crystal & theory & remark & per-atom formation energy [eV/atom] \\
\hline
amorphous ZrNiCuHf (atomic ratio Zr:Ni:Cu:Hf = 46:36:10:8) & ML-r2SCAN & a learned potential made the glass & -0.24 \\
amorphous Al–Ca–Si–O–N (29.1 at.% Al, 8.8 at.% Ca, 6.2 at.% Si, 38 at.% O and 17.9 at.% N) & ML-r2SCAN+rVV10 & a learned potential made the glass & -2.58 \\
amorphous NiZrTe (atomic ratio Ni:Zr:Te = 64:18:18) & ML-r2SCAN & a learned potential made the glass & -0.29 \\
amorphous Ge21Te39Se40 & ML-r2SCAN+rVV10 & a learned potential made the glass & -0.06 \\
amorphous AlSeS (atomic ratio Al:Se:S = 17:38:45) & ML-r2SCAN+rVV10 & a learned potential made the glass & -0.30 \\
amorphous Zn–Ga–In–Sn–O (24.7 at.% Zn, 10.6 at.% Ga, 4.9 at.% In, 4 at.% Sn and 55.8 at.% O) & ML-r2SCAN+rVV10 & a learned potential made the glass & -1.72 \\
amorphous Ti–Ga–Si–O (16.7 at.% Ti, 13.1 at.% Ga, 5.7 at.% Si and 64.5 at.% O) & ML-r2SCAN+rVV10 & a learned potential made the glass & -2.79 \\
amorphous As18Se67Te15 & ML-r2SCAN+rVV10 & a learned potential made the glass & 0.05 \\
amorphous Hf55Zr23Al22 oxide & ML-r2SCAN+rVV10 & a learned potential made the glass & -3.61 \\
amorphous SiC1.385N0.179 (ρ = 2.651 g/cm³) & ML-r2SCAN+rVV10 & a learned potential made the glass & 0.25 \\
amorphous In14Si7Se79 & ML-r2SCAN+rVV10 & a learned potential made the glass & -0.23 \\
amorphous HfFeZrB (atomic ratio Hf:Fe:Zr:B = 63:16:13:8) & ML-r2SCAN & a learned potential made the glass & 0.01 \\
amorphous La61Si33Y6 oxynitride with 19% N & ML-r2SCAN+rVV10 & a learned potential made the glass & -3.15 \\
amorphous SiN:H (35 at.% Si, 46 at.% N and 19 at.% H, ρ = 2.564 g/cm³) & ML-r2SCAN+rVV10 & a learned potential made the glass & -0.88 \\
amorphous Fe53Zr18Bi18Hf11 oxide & ML-r2SCAN+rVV10 & a learned potential made the glass & -2.51 \\
amorphous Ti–Ta–O (19.4 at.% Ti, 11.9 at.% Ta and 68.7 at.% O) & ML-r2SCAN+rVV10 & a learned potential made the glass & -3.18 \\
amorphous La–Zr–Al–O (20.3 at.% La, 12 at.% Zr, 5.3 at.% Al and 62.4 at.% O) & ML-r2SCAN+rVV10 & a learned potential made the glass & -3.67 \\
amorphous Sn–Zn–Si–Ga–O (20 at.% Sn, 9.3 at.% Zn, 4.1 at.% Si, 3.7 at.% Ga and 63 at.% O) & ML-r2SCAN+rVV10 & a learned potential made the glass & -1.87 \\
amorphous W–Hf–Sn–O (14.3 at.% W, 11.4 at.% Hf, 2.9 at.% Sn and 71.4 at.% O) & ML-r2SCAN+rVV10 & a learned potential made the glass & -2.69 \\
amorphous In–Nb–Zn–O (18.2 at.% In, 11.1 at.% Nb, 7.8 at.% Zn and 62.9 at.% O) & ML-r2SCAN+rVV10 & a learned potential made the glass & -2.18 \\
amorphous GeAsTe (atomic ratio Ge:As:Te = 63:5:32) & ML-r2SCAN+rVV10 & a learned potential made the glass & 0.12 \\
amorphous Zn16Si41Te43 & ML-r2SCAN+rVV10 & a learned potential made the glass & -0.02 \\
amorphous Al–Zr–Nb–O (16.7 at.% Al, 14.9 at.% Zr, 3.9 at.% Nb and 64.5 at.% O) & ML-r2SCAN+rVV10 & a learned potential made the glass & -3.36 \\
amorphous B2N3 (ρ = 2.973 g/cm³) & ML-r2SCAN+rVV10 & a learned potential made the glass & -0.98 \\